Surrogate-model predictions

When pyrochlore Gd$_{2}$Ti$_{2}$O$_{7}$ (100) covered by rock-salt InTe (100) is calculated with ML-estimated r2SCAN+rVV10 (remark: this method failed a lab check: work of separation), the work of interfacial separation is 0.53 J m⁻².